Machine-learning estimates for materials that may not exist (not simulated directly)

When the InGaAs (87.5% In)–SiGe (34.375% Ge) heterointerface, coherently strained to (001)-oriented GaAs₀.₃₅₇Sb₀.₆₄₃ is calculated with ML-HSE06 with spin–orbit coupling (remark: this method failed a lab check), the band offset VBM(first layer) − VBM(second layer) is -0.23 eV.
We ran ML-HSE06 with spin–orbit coupling on In0.125Ga0.875As/In0.6875Al0.3125As on GaAs(001) (remark: this method failed a lab check) and found that its band offset VBM(first layer) − VBM(second layer) is -0.03 eV.
We ran ML-HSE06 with spin–orbit coupling on the InAlSb (37.5% In)–Al₀.₁₈₇₅Ga₀.₈₁₂₅As₀.₁₂₅Sb₀.₈₇₅ heterointerface, coherently strained to (001)-oriented AlAs₀.₂₅Sb₀.₇₅ (remark: this method failed a lab check) and found that its band offset VBM(first layer) − VBM(second layer) is 0.03 eV.
We ran ML-HSE06 with spin–orbit coupling on the GaAsSb (62.5% Sb)–InGaAs (81.25% In) heterointerface, coherently strained to (001)-oriented In₀.₅₆₂₅Ga₀.₄₃₇₅As (remark: this method failed a lab check) and found that its band offset VBM(first layer) − VBM(second layer) is 0.41 eV.
We ran ML-HSE06 with spin–orbit coupling on the SiGe (62.5% Ge)–SiGe (53.125% Ge) heterointerface, coherently strained to (110)-oriented Ge (remark: this method failed a lab check) and found that its band offset VBM(first layer) − VBM(second layer) is 0.06 eV.
We ran ML-HSE06 with spin–orbit coupling on the AlGaAs (75% Al)–In₀.₄₃₇₅Al₀.₅Ga₀.₀₆₂₅As heterointerface, coherently strained to (001)-oriented GaAs (remark: this method failed a lab check) and found that its band offset VBM(first layer) − VBM(second layer) is -0.29 eV.
We ran ML-HSE06 with spin–orbit coupling on In0.1875Al0.125Ga0.6875As/GaAs on GaSb(001) (remark: this method failed a lab check) and found that its band offset VBM(first layer) − VBM(second layer) is -0.12 eV.
We ran ML-HSE06 with spin–orbit coupling on ZnO/Mg0.1875Zn0.8125O on Mg0.1875Zn0.8125O(0001) (remark: this method failed a lab check) and found that its band offset VBM(first layer) − VBM(second layer) is 0.16 eV.
We ran ML-HSE06 with spin–orbit coupling on the GaAs–ZnS₀.₂₅Se₀.₄₃₇₅Te₀.₃₁₂₅ heterointerface, coherently strained to (110)-oriented InP (remark: this method failed a lab check) and found that its band offset VBM(first layer) − VBM(second layer) is 0.60 eV.
When the Al₀.₆₈₇₅Ga₀.₃₁₂₅As₀.₉₃₇₅Sb₀.₀₆₂₅–ZnSe heterointerface, coherently strained to (001)-oriented GaAs is calculated with ML-HSE06 with spin–orbit coupling (remark: this method failed a lab check), the band offset VBM(first layer) − VBM(second layer) is 0.78 eV.
When the MgSeTe (25% Te)–InP heterointerface, coherently strained to (001)-oriented InP is calculated with ML-HSE06 with spin–orbit coupling (remark: this method failed a lab check), the band offset VBM(first layer) − VBM(second layer) is -0.62 eV.
When Si0.71875Ge0.28125/Si0.125Ge0.875 on Si0.25Ge0.75(001) is calculated with ML-HSE06 with spin–orbit coupling (remark: this method failed a lab check), the band offset VBM(first layer) − VBM(second layer) is -0.39 eV.
We ran ML-HSE06 with spin–orbit coupling on the ZnSTe (56.25% Te)–GaP heterointerface, coherently strained to (110)-oriented Zn₀.₆₂₅Cd₀.₃₇₅S₀.₁₂₅Se₀.₈₇₅ (remark: this method failed a lab check) and found that its band offset VBM(first layer) − VBM(second layer) is -0.19 eV.
When the InGaP (50% In)–InAsP (50% P) heterointerface, coherently strained to (001)-oriented GaP is calculated with ML-HSE06 with spin–orbit coupling (remark: this method failed a lab check), the band offset VBM(first layer) − VBM(second layer) is -0.56 eV.
We ran ML-HSE06 with spin–orbit coupling on the InGaAs (18.75% In)–In₀.₁₂₅Al₀.₈₁₂₅Ga₀.₀₆₂₅P heterointerface, coherently strained to (001)-oriented GaAs (remark: this method failed a lab check) and found that its band offset VBM(first layer) − VBM(second layer) is 0.90 eV.
We ran ML-HSE06 with spin–orbit coupling on AlP0.8125Sb0.1875/Al0.0625Ga0.9375As0.625Sb0.375 on GaAs(001) (remark: this method failed a lab check) and found that its band offset VBM(first layer) − VBM(second layer) is -0.98 eV.
When the AlGaAs (31.25% Al)–In₀.₃₇₅Ga₀.₆₂₅As₀.₂₅P₀.₇₅ heterointerface, coherently strained to (001)-oriented GaAs is calculated with ML-HSE06 with spin–orbit coupling (remark: this method failed a lab check), the band offset VBM(first layer) − VBM(second layer) is 0.13 eV.
When MgS0.1875Se0.8125/Hg0.375Mg0.625S0.625Se0.375 on InP(001) is calculated with ML-HSE06 with spin–orbit coupling (remark: this method failed a lab check), the band offset VBM(first layer) − VBM(second layer) is -0.41 eV.
We ran ML-HSE06 with spin–orbit coupling on the GaAsSb (56.25% Sb)–GaAsSb (87.5% Sb) heterointerface, coherently strained to (001)-oriented InAs (remark: this method failed a lab check) and found that its band offset VBM(first layer) − VBM(second layer) is -0.05 eV.
When the GaAsSb (81.25% Sb)–InAsSb (25% Sb) heterointerface, coherently strained to (001)-oriented InAs is calculated with ML-HSE06 with spin–orbit coupling (remark: this method failed a lab check), the band offset VBM(first layer) − VBM(second layer) is 0.24 eV.
When the SiGe (93.75% Ge)–SiGe (50% Ge) heterointerface, coherently strained to (001)-oriented Si₀.₇₈₁₂₅Ge₀.₂₁₈₇₅ is calculated with ML-HSE06 with spin–orbit coupling (remark: this method failed a lab check), the band offset VBM(first layer) − VBM(second layer) is 0.47 eV.
We ran ML-HSE06 with spin–orbit coupling on In0.6875Ga0.3125As/In0.3125Al0.6875As0.75Sb0.25 on In0.5Al0.5As(001) (remark: this method failed a lab check) and found that its band offset VBM(first layer) − VBM(second layer) is 0.06 eV.
When the AlGaSb (56.25% Al)–Zn₀.₅₆₂₅Cd₀.₄₃₇₅Se₀.₆₂₅Te₀.₃₇₅ heterointerface, coherently strained to (110)-oriented GaSb is calculated with ML-HSE06 with spin–orbit coupling (remark: this method failed a lab check), the band offset VBM(first layer) − VBM(second layer) is 0.95 eV.
We ran ML-HSE06 with spin–orbit coupling on Si0.28125Ge0.65625Sn0.0625/ZnSe on Si0.34375Ge0.65625(001) (remark: this method failed a lab check) and found that its band offset VBM(first layer) − VBM(second layer) is 1.40 eV.